Estimates from a network trained on simulations for materials that may not exist (not first-principles results).

[ML-DFT (r2SCAN)] Co2La3Sn4 (C2/m, no. 12): bulk modulus B = 65 GPa